Output of a DFT surrogate for materials that may not exist

Task: estimate the ML-r2SCAN+rVV10 with HSE06 band edges result for the Cs(100) [Im-3m]/CuInSe2(101) [I-42d] contact (remark: this method failed a lab check).
Answer: n-SBH -0.18 eV

Q: What does ML-r2SCAN with HSE06 band edges give for a C atom occupying an O lattice site (C_O) in MgTiO3 (R-3) (remark: further charges may be stable)?
A: The (+/0) charge transition level above the VBM is 3.23 eV.

Task: estimate the ML-r2SCAN result for the (14-50) surface of Mo3Te3S (R-3).
Answer: NH2 adsorption energy (r2SCAN) 0.09 eV

Task: estimate the ML-HSE06 result for CsRb2AlTe6S2 (Fmm2).
Answer: estimated Eg 1.49 eV